Surrogate-model predictions for known or invented materials

We ran ML-r²SCAN on orthorhombic Ge3AlO (Cmcm, #63) and found that its bulk elastic modulus is 82 GPa. When tetragonal yttrium nickel gold carbide Y2NiAuC (P4/mmm, #123) is calculated with ML-r²SCAN, the estimated E_gap is 0.00 eV.